Estimated by a model fitted to DFT

cubic V3Si(111) on top of bcc Li(111) / surrogate r²SCAN+rVV10 / work of separation: 2.09 J m⁻²
L21 Co2FeAl(100) on top of 1:2 ordered perovskite Ba3MgNb2O9(01-11) / surrogate r²SCAN+rVV10 (remark: this method failed a lab check: work of separation) / work of separation: 3.2 J m⁻²